Machine-learning estimates, not calculations

rhombohedral Cs2O(10-14)/tetragonal LaOF(001) stack
functional: ML-r2SCAN+rVV10
work of separation W_sep: 1.12 J/m²

P-3m1 CaI2(0001) on Fm-3m MgSe(100)
functional: ML-r2SCAN+rVV10
work of separation W_sep: 0.21 J/m²

interface between Li(110) and TiO2(101) (rutile type)
functional: ML-r2SCAN+rVV10
remark: this method failed a lab check: a work of adhesion's change between two substrates
work of separation W_sep: 2.07 J/m²

tetragonal V8N(100)/cubic RuAl(110) stack
functional: ML-r2SCAN+rVV10
work of separation W_sep: 6.08 J/m²

I4/mmm TaNi2(001) on P42/mnm TiO2(100)
functional: ML-r2SCAN+rVV10
remark: this method failed a lab check: work of separation
work of separation W_sep: 1.45 J/m²

ε-Ni3N(10-11)/cubic Xe(110) stack
functional: ML-r2SCAN+rVV10
remark: this method failed a lab check: work of separation
work of separation W_sep: 0.34 J/m²

D03 LaMg3(110)/A15 W(110) stack
functional: ML-r2SCAN+rVV10
work of separation W_sep: 3.3 J/m²

tetragonal TiH2(101)/hexagonal Zr(10-11) stack
functional: ML-r2SCAN+rVV10
work of separation W_sep: 2.84 J/m²

P6422 TaSi2(0001) on P63/mcm Hf5Al3N(0001)
functional: ML-r2SCAN+rVV10
work of separation W_sep: 3.83 J/m²

P6/mmm TiB2(0001) on Pnma BaI2(001)
functional: ML-r2SCAN+rVV10
remark: this method failed a lab check: work of separation
work of separation W_sep: 1.2 J/m²

tetragonal MoSi2(110)/hexagonal ZnS(0001)A stack
functional: ML-r2SCAN+rVV10
remark: this method failed a lab check: work of separation
work of separation W_sep: 1.27 J/m²

R-3m RbLuO2(10-14) on I4/mcm KInTe2(100)
functional: ML-r2SCAN+rVV10
work of separation W_sep: 0.32 J/m²

cubic BaF2(110)/α-NaFeO2-type KBiS2(10-14) stack
functional: ML-r2SCAN+rVV10
work of separation W_sep: 0.55 J/m²

face-centered cubic Pd(110)/rhombohedral Cs2O(10-14) stack
functional: ML-r2SCAN+rVV10
remark: this method failed a lab check: work of separation
work of separation W_sep: 1.42 J/m²

wurtz-stannite AgCd2GaS4(100)/B1 MgO(100) stack
functional: ML-r2SCAN+rVV10
work of separation W_sep: 0.44 J/m²

face-centered cubic Ac(110)/inverse perovskite Ti3InN(110) stack
functional: ML-r2SCAN+rVV10
work of separation W_sep: 2.64 J/m²

trigonal Er2O2Se(0001)/anti-K2NiF4-type Ca4P2O(110) stack
functional: ML-r2SCAN+rVV10
work of separation W_sep: 0.64 J/m²

P63/mcm Hf5Si3(10-10) on Pm-3m VIr3(110)
functional: ML-r2SCAN+rVV10
work of separation W_sep: 5.77 J/m²

3C-Ag(110)/hexagonal Cr2AlC(0001) stack
functional: ML-r2SCAN+rVV10
work of separation W_sep: 2.69 J/m²

SiC(100) [F-43m]/rhombohedral RbHoSe2(0001) stack
functional: ML-r2SCAN+rVV10
work of separation W_sep: 0.34 J/m²

MgCu2-type NdPt2(100)/cubic TiRu(100) stack
functional: ML-r2SCAN+rVV10
work of separation W_sep: 4.09 J/m²

hexagonal Be(0001)/tetragonal Y2BiO2(101) stack
functional: ML-r2SCAN+rVV10
work of separation W_sep: 1.53 J/m²

Fddd TiGe2(111) on Pm-3m Ti3AlC(110)
functional: ML-r2SCAN+rVV10
work of separation W_sep: 4.12 J/m²

tetragonal MoO2(101)/γ-Ni(111) stack
functional: ML-r2SCAN+rVV10
work of separation W_sep: 2.16 J/m²